Output of a DFT surrogate for real and hypothetical materials

Compound & Space group & Method & Lowest plasmon [eV] \\
\hline
monoclinic CaZnSi$_2$B & Cm, no. 8 & ML-DFT-r2SCAN & 15.4 \\
Ta2NbTlNi2Te8 & P3m1 & ML-r2SCAN+rVV10 & 17.1 \\
GePd6In8 & R-3 & ML-DFT-r2SCAN & 12.2 \\
tetragonal Yb$_4$As$_2$O & I4/mmm, no. 139 & ML-DFT-r2SCAN & 13.7 \\
tetragonal Ti$_5$Ag$_4$Au & P4/mmm, no. 123 & ML-DFT-r2SCAN & 11.5 \\
orthorhombic Zr$_2$CuAl & Fmmm, no. 69 & ML-DFT-r2SCAN & 15.6 \\
Mg2BiTe & R-3m & ML-DFT-r2SCAN & 11.4 \\
hexagonal AuPt$_6$Ga$_4$ & P-6m2, no. 187 & ML-DFT-r2SCAN & 16.7 \\
hexagonal VCrGaC & P-6m2, no. 187 & ML-DFT-r2SCAN & 16.1 \\
rhombohedral Cr$_2$Mo$_9$ & R-3m, no. 166 & ML-DFT-r2SCAN & 11.0 \\
Ca4B & Pm-3m & ML-DFT-r2SCAN & 6.3 \\
tetragonal Ga$_4$Sn & I4/mmm, no. 139 & ML-DFT-r2SCAN & 13.6 \\